According to ML-r2SCAN+rVV10, orthorhombic Ag₃H₁₇C₁₇N₉O₁₁F (space group P2₁2₁2) has a predicted band gap Eg of 2.22 eV.
According to ML-DFT (r2SCAN), the (110) surface of orthorhombic Sc₃InO₆ (space group Pcca) has a surface energy of 1.37 J/m^2.
At the ML-DFT (r2SCAN) level, Hf₃₄Ta₆₆ glass (remark: a learned potential made the glass; the modulus is about 15% above a fully relaxed glass's) shows a modulus of elasticity in tension of 113 GPa.
According to ML-DFT (r2SCAN), a dilute Cu impurity in hexagonal Ti (space group P6₃/mmc) has a solution energy relative to the elemental solute of 0.38 eV.